Machine-learning estimates, not calculations

According to ML-r2SCAN+rVV10, Sr(10-10) on CaZn2As2(0001) (remark: this method failed a lab check: work of separation) has a work of separation of 1.41 J/m^2.